Predictions of a model fitted to DFT (not simulated directly):

ML-DFT (r2SCAN) gives AuInS2 [P6_3/mmc, no. 194] (calculated at 300 K) an isotopically pure lattice thermal conductivity of 8.9 W/(m K).